{"compound": "a-HfO₂–largely disordered Zr₃La interface", "method": "ML-DFT (r2SCAN)", "remark": "a learned potential made the glass", "rigid work of separation [J/m2]": 3.72}
{"compound": "Fe3Cd on amorphous HfO2", "method": "ML-DFT (r2SCAN)", "remark": "a learned potential made the glass", "rigid work of separation [J/m2]": 0.75}
{"compound": "Ir3Tc on amorphous HfO2", "method": "ML-DFT (r2SCAN)", "remark": "a learned potential made the glass", "rigid work of separation [J/m2]": 2.13}
{"compound": "a-Al₂O₃–crystalline Lu₃AlC₄ interface, interfacial oxygen 2 nm⁻²", "method": "ML-DFT (r2SCAN)", "remark": "a learned potential made the glass", "rigid work of separation [J/m2]": 3.29}
{"compound": "a-HfO₂–crystalline Si₃Al interface", "method": "ML-DFT (r2SCAN)", "remark": "a learned potential made the glass", "rigid work of separation [J/m2]": 2.41}
{"compound": "a-Al₂O₃–Cd₃Hf interface", "method": "ML-DFT (r2SCAN)", "remark": "a learned potential made the glass", "rigid work of separation [J/m2]": 0.89}
{"compound": "a-HfO₂–GaTi interface", "method": "ML-DFT (r2SCAN)", "remark": "a learned potential made the glass", "rigid work of separation [J/m2]": 2.26}
{"compound": "a-HfO₂–crystalline CrNb interface", "method": "ML-DFT (r2SCAN)", "remark": "a learned potential made the glass", "rigid work of separation [J/m2]": 3.15}
{"compound": "a-HfSiO₄–BeCo interface, interfacial oxygen 7 nm⁻²", "method": "ML-DFT (r2SCAN)", "remark": "a learned potential made the glass", "rigid work of separation [J/m2]": 2.22}
{"compound": "ReSc on amorphous SiO2", "method": "ML-DFT (r2SCAN)", "remark": "a learned potential made the glass", "rigid work of separation [J/m2]": 3.02}
{"compound": "a-SiO₂–Pt₃Rh interface", "method": "ML-DFT (r2SCAN)", "remark": "a learned potential made the glass", "rigid work of separation [J/m2]": 0.46}
{"compound": "crystalline Zr3IrC4 on amorphous HfO2", "method": "ML-DFT (r2SCAN)", "remark": "a learned potential made the glass", "rigid work of separation [J/m2]": 1.97}